Surrogate-model predictions

Crystal; Method; Remark; Work of separation W_sep [J m-2]
Os (10-10) grown on InP (100); ML-r2SCAN+rVV10; this method failed a lab check: work of separation; 3.5
NdS2 (010) grown on BiOF (001); ML-r2SCAN+rVV10; -; 0.7
Sn (100) in contact with TiAl-terminated Ti3AlN (111) (antiperovskite type); ML-r2SCAN+rVV10; this method has passed no lab check, and failed one on pairs that react; 2.6
Cu2SnTe3 (010) grown on ferroelectric orthorhombic ZrO2 (110); ML-r2SCAN+rVV10; this method failed a lab check: work of separation; 0.5
Im-3m Nb(111) on R-3m RbLuS2(10-14); ML-r2SCAN+rVV10; this method failed a lab check: work of separation; 1.4
LiTl (110) grown on CdUO4 (010); ML-r2SCAN+rVV10; this method failed a lab check: work of separation; 1.3
hexagonal Co (0001) grown on RuTe2 (110); ML-r2SCAN+rVV10; this method failed a lab check: work of separation; 2.1
CaNb2O6 (010) grown on Ca2Ga2O5 (010); ML-r2SCAN+rVV10; -; 1.9
La (001) in contact with ZnWO4 (010) (wolframite type); ML-r2SCAN+rVV10; this method failed a lab check: a work of adhesion's change between two substrates; 1.9
CuAu3 (100) grown on monoclinic BiVO4 (010); ML-r2SCAN+rVV10; this method failed a lab check: work of separation; 0.9
I-42d CdGeAs2(100) on I-42d AgAlS2(101); ML-r2SCAN+rVV10; -; 0.7
Zr(0001) on SrO(110) (rock salt structure); ML-r2SCAN+rVV10; this method failed a lab check: a work of adhesion's change between two substrates; 2.4